These calculated values have been blurred a little, so none is exact

| compound | case | functional | remark | depth of the -1/-2 level below the CBM [eV] |
|---|---|---|---|---|
| monoclinic HfO2 | nearest-neighbor pair of a Li interstitial and Lu on the Hf site | approximate HSE06 | some electrons of Lu_Hf–Li_i(-1) may be the host's own; some electrons of Lu_Hf–Li_i(-2) may be the host's own | 0.29 |